{"formula": "Ag6RuCl12", "sg": "R-3, No. 148", "xc": "ML-PBEsol", "formation energy [eV/atom]": -0.58}
{"formula": "trizirconium tetranitride (Zr3N4)", "sg": "C2/m, No. 12", "case": "(001) facet", "xc": "ML-r²SCAN", "surface energy [J/m2]": 1.30}